Machine-learning estimates for materials that may not exist (not first-principles results).

compound	symmetry	case	method	remark	result
stack of two AcCl₃ monolayers	-	-	ML-r²SCAN+rVV10	this method failed a lab check	work of adhesion 0.29 J/m^2
YCe₈Ca₇	No. 123	(101) slab	ML-DFT-r2SCAN	-	vacuum work function 2.9 eV
Y₀.₉Si₀.₁O₁.₅₅ deposited on gallium nitride	-	-	ML-r²SCAN with hybrid band edges	a learned potential made the glass; this method failed a lab check	conduction band offset (Y₀.₉Si₀.₁O₁.₅₅ relative to GaN) 1.7 eV
SnSe₂	No. 58	V_Se×, Se-rich regime	ML-DFT-r2SCAN	-	formation energy E_f 1.0 eV
Ru3Nb on amorphous ZrO2	-	-	ML-DFT-r2SCAN	a learned potential made the glass	W_sep (unrelaxed) 2.6 J/m^2
MnBaS₂	No. 62	-	ML-r²SCAN+rVV10	-	valence-band hole effective mass 3.0 m_0
AlGaN₂(000-1)/AuSn interface	-	-	ML-DFT-r2SCAN	-	interfacial energy 1.7 J/m^2
YSi₃Mo₂Os	No. 156	(01-12) slab	ML-r²SCAN+rVV10	-	vacuum work function 4.3 eV